Estimated by a model fitted to DFT

According to surrogate DFT-HSE06, Hf replacing Ge neighboring S replacing O in alpha-quartz GeO2 in P3_121, no. 152 (remark: shallow levels aren't counted) has a (+2/+1) defect level below the bottom of the conduction band of 3.81 eV. At the ML-DFT-HSE06 level, Zr replacing Ga neighboring an O interstitial in InGaZnO4 in P2/m, no. 10 (ordered alloy) (remark: shallow levels aren't counted) shows a (+2/+1) defect level above the top of the valence band of 0.26 eV. According to ML-predicted DFT-HSE06, Ge replacing Be neighboring an O vacancy in wurtzite BeO in P6_3mc, no. 186 has a pair binding energy ((Ge_Be–V_O)′′ formed from Ge_Be′′ + V_O×, isolated defects minus complex) of 4.22 eV. According to estimated DFT-HSE06, S replacing O neighboring a Cu interstitial defect in HfSiO4 in I4_1/amd, no. 141 (remark: shallow levels aren't counted) has a (+6/+4) defect level above the top of the valence band of 0.19 eV. At the ML-predicted DFT-HSE06 level, a Mn interstitial defect neighboring a vanadium interstitial defect in cubic Y2O3 in Ia-3, no. 206 (remark: shallow levels aren't counted) shows a (+4/+3) defect level above the top of the valence band of 2.08 eV. According to ML-estimated DFT-HSE06, Al replacing Zn neighboring Sr replacing Zn in cubic ZnS has a pair binding energy (Fermi energy at the conduction band edge, isolated defects minus complex) of 0.1 eV. According to ML-predicted DFT-HSE06, Ta replacing Ti neighboring Zn replacing Ti in anatase TiO2 (remark: shallow levels aren't counted) has a (+1/−1) defect level above the top of the valence band of 1.08 eV. At the surrogate DFT-HSE06 level, Se replacing C neighboring Ti replacing Si in 4H-SiC in P6_3mc, no. 186 (remark: shallow levels aren't counted) shows a (+2/+1) defect level below the bottom of the conduction band of 1.28 eV. According to ML-estimated DFT-HSE06, Al on Cd's site next to Zr on Cd's site in zinc-blende CdTe in F-43m has a pair binding energy (Fermi energy at the valence band edge, isolated defects minus complex) of -0.46 eV. At the surrogate DFT-HSE06 level, K on B's site next to interstitial Na in h-BN in P63/mmc shows a pair binding energy (Fermi energy at mid-gap, isolated defects minus complex) of 3.47 eV. At the ML-DFT-HSE06 level, Hf replacing Zr neighboring a Cl interstitial defect in monoclinic ZrO2 in P2_1/c, no. 14 shows a pair binding energy (neutral pair from neutral constituents, isolated defects minus complex) of 0.03 eV. At the ML-predicted DFT-HSE06 level, Ti on Hf's site next to interstitial Hf in monoclinic HfO2 in P21/c (remark: shallow levels aren't counted) shows a (+4/+3) defect level above the top of the valence band of 2.73 eV. At the ML-DFT-r2SCAN level, migration of the Sb interstitial in AlAs (charge state +1) shows a migration barrier of 0.88 eV. According to estimated DFT-HSE06, P replacing N neighboring Se replacing N in beta-Si3N4 (remark: shallow levels aren't counted) has a (+3/+2) defect level above the top of the valence band of 0.05 eV. According to estimated DFT-HSE06, Sc on Mo's site next to interstitial N in 2H-MoS2 in P63/mmc has a pair binding energy (Fermi energy at the valence band edge, isolated defects minus complex) of 1.14 eV. At the ML-estimated DFT-HSE06 level, Si on O's site next to Y on Zn's site in wurtzite ZnO in P63mc (remark: shallow levels aren't counted) shows a (+5/+3) defect level above the top of the valence band of 0.17 eV. According to ML-predicted DFT-HSE06, I replacing O neighboring a Li interstitial defect in monoclinic Ga2O3 (remark: shallow levels aren't counted) has a (+4/+3) defect level above the top of the valence band of 0.31 eV. At the ML-predicted DFT-r2SCAN level, Ga-vacancy-assisted migration of Ga-site Cd in GaN (charge state -4) shows a migration barrier of 2.21 eV. According to ML-predicted DFT-HSE06, Cu on Mg's site next to Re on Mg's site in MgO in Fm-3m has a pair binding energy ((Cu_Mg–Re_Mg)× formed from Cu_Mg′ + Re_Mg•, isolated defects minus complex) of 0.85 eV. At the ML-predicted DFT-HSE06 level, a H interstitial defect neighboring a N interstitial defect in GaAs shows a pair binding energy ((H_i–N_i)× formed from H_i• + N_i′, isolated defects minus complex) of 1.93 eV. According to ML-predicted DFT-HSE06, Hf migration by the vacancy mechanism in C in Fd-3m (diamond-cubic, on C's site, paired with a vacancy of C, charge 0) has a migration barrier of 9.29 eV. At the surrogate DFT-HSE06 level, migration of the Ti interstitial in orthorhombic Si2N2O (charge state 0) shows a migration barrier of 0.69 eV. At the ML-predicted DFT-HSE06 level, Cl replacing O neighboring a Be interstitial defect in A-La2O3 shows a pair binding energy ((Cl_O–Be_i)′ formed from Cl_O′ + Be_i×, isolated defects minus complex) of 0.35 eV. At the estimated DFT-HSE06 level, migration of the Mn interstitial in ordered ferroelectric HfZrO4 (charge state +3) shows a migration barrier of 2.25 eV. According to surrogate DFT-HSE06, an Ag substitutional neighboring a C interstitial defect in Si has a pair binding energy ((Ag_Si–C_i)× formed from Ag_Si× + C_i×, isolated defects minus complex) of 1.44 eV. According to ML-DFT-HSE06, Ga on Al's site next to K on Al's site in wurtzite AlN in P63mc (remark: shallow levels aren't counted) has a (+2/+1) defect level above the top of the valence band of 0.28 eV. According to estimated DFT-HSE06, Sn replacing W neighboring Sn replacing W in 2H-WS2 has a pair binding energy ((Sn_W–Sn_W)× formed from Sn_W× + Sn_W×, isolated defects minus complex) of -0.09 eV. According to ML-predicted DFT-HSE06, Cd replacing Ga neighboring a Li interstitial defect in GaP has a pair binding energy (Fermi energy at the conduction band edge, isolated defects minus complex) of 0.52 eV. At the surrogate DFT-HSE06 level, B replacing Si neighboring a Cl interstitial defect in ZrSiO4 in I4_1/amd, no. 141 (remark: shallow levels aren't counted) shows a (−1/−2) defect level above the top of the valence band of 4.68 eV. According to ML-DFT-r2SCAN, Co migration by the interstitial mechanism in In2O3 in Ia-3 (bixbyite, charge 0) has a migration barrier of 0.73 eV. According to estimated DFT-r2SCAN, migration of the C interstitial in α-quartz SiO2 (charge state +2) has a migration barrier of 1.62 eV. At the estimated DFT-HSE06 level, a La substitutional neighboring a S substitutional in Ge shows a pair binding energy (neutral pair from neutral constituents, isolated defects minus complex) of 1.75 eV.